Ag2BaSb2Sr [P-3m1], (10-13) slab by ML-r2SCAN+rVV10 => surface energy γ 0.80 J/m²
In2Li2S6Si [Cc], (010) slab by ML-r2SCAN+rVV10 => surface energy γ 0.57 J/m²
Ca13Ga3Ge12Ir2La6 [P-31m], (112) slab by ML-DFT-r2SCAN => surface energy γ 0.87 J/m²
Br8In2RbTa [P2_1/c], (112) slab by ML-r2SCAN+rVV10 => surface energy γ 0.17 J/m²
Co5Ge3Mn [P6_3/mcm], (11-22) slab by ML-DFT-r2SCAN => surface energy γ 1.38 J/m²
CaYOS3 [Cmcm], (001) surface by ML-DFT-r2SCAN => surface energy γ 0.39 J/m²
Hg2K3Se [Pnma], (301) slab by ML-DFT-r2SCAN => surface energy γ 0.21 J/m²
GaGe3Zr5 [P6_3/mcm], (10-12) slab by ML-DFT-r2SCAN => surface energy γ 1.79 J/m²
LuO12Sc7 [C2/c], (110) slab by ML-DFT-r2SCAN => surface energy γ 1.28 J/m²
Cu4Ga8Yb [I4/mmm], (116) slab by ML-r2SCAN+rVV10 => surface energy γ 1.05 J/m²
Ag3SZr5 [P6_3/mcm], (0001) slab by ML-DFT-r2SCAN => surface energy γ 1.50 J/m²
MnTa5 [P4/mmm], (001) slab by ML-DFT (LDA) => surface energy γ 3.15 J/m²
ZnLu5Sc5SiO18 [Cm], (130) surface by ML-DFT-r2SCAN => surface energy γ 1.22 J/m²
BaN2Si [I-42d], (102) slab by ML-DFT-r2SCAN => surface energy γ 1.11 J/m²
N13Nb12 [P6_3/m], (10-10) slab by ML-DFT-r2SCAN => surface energy γ 2.29 J/m²
ZnZr [Cmcm], (100) slab by ML-r2SCAN+rVV10 => surface energy γ 2.00 J/m²
AlCaPd4 [P4/mmm], (100) slab by ML-DFT-r2SCAN => surface energy γ 1.36 J/m²
Pt4Rh2W [C2/m], (111) slab by ML-RPBE => surface energy γ 1.90 J/m²
NaLuP2S6 [C2], (10-1) surface by ML-r2SCAN+rVV10 => surface energy γ 0.32 J/m²
O12Sc4Zr3 [C2/m], (201) slab by ML-DFT-r2SCAN => surface energy γ 0.98 J/m²
NbO4Ti [I-4m2], (102) slab by ML-DFT-r2SCAN => surface energy γ 0.93 J/m²
BaNb2O6 [Pbcn], (100) slab by ML-DFT-r2SCAN => surface energy γ 0.84 J/m²
CrGaSe3 [Pnma], (100) slab by ML-DFT-r2SCAN => surface energy γ 0.21 J/m²
LaSbSn [Cmcm], (310) slab by ML-r2SCAN+rVV10 => surface energy γ 0.93 J/m²
Cu11Pd5Sb9Y10 [Pnma], (013) slab by ML-DFT-r2SCAN => surface energy γ 1.18 J/m²
FeGa12Mn [Pm], (111) slab by ML-DFT-r2SCAN => surface energy γ 0.79 J/m²
CInVY [P-3m1], (10-11) slab by ML-DFT-r2SCAN => surface energy γ 1.49 J/m²
Fe3Sc2Si [P6_3/mmc], (10-10) slab by ML-DFT-r2SCAN => surface energy γ 2.09 J/m²
F8GaNb [C2/m], (101) slab by ML-r2SCAN+U => surface energy γ 0.28 J/m²
TaCoAl [Imma], (121) surface by ML-DFT-r2SCAN => surface energy γ 2.65 J/m²
N7NaP4 [C2/c], (001) slab by ML-DFT-r2SCAN => surface energy γ 1.54 J/m²
Zr2LiAu3In2 [P-4m2], (001) surface by ML-DFT-r2SCAN => surface energy γ 1.29 J/m²